ML-HSE06 hybrid DFT predicts that the (100) surface of Li5PaS5 (C2/m) (from the bulk band edges) has a valence band maximum below the vacuum level of 5.9 eV.

ML-r2SCAN meta-GGA gives the (120) face of orthorhombic LiCaPO4·H2O (Pna21, No. 33) (from the bulk band edges) a valence band maximum below the vacuum level of 6.6 eV.

ML-r2SCAN+rVV10 predicts that the (10-1) face of monoclinic K3AlN2 (P21/c, No. 14) (from the bulk band edges) has a valence band maximum below the vacuum level of 1.7 eV.

ML-HSE06 hybrid DFT gives the (101) face of tetragonal Mg2ZnN2 (I4/mmm, No. 139) (from the bulk band edges) a valence band maximum below the vacuum level of 4.0 eV.